ML estimates for real and hypothetical materials

When Fe on Ge's site in Cu2CdGeSe2S2 [C2] (in the growth that favours it most) is calculated with ML-r2SCAN with HSE06 band edges (remark: further charges may be stable), the energy of defect formation with the Fermi level at the gap centre is 0.8 eV.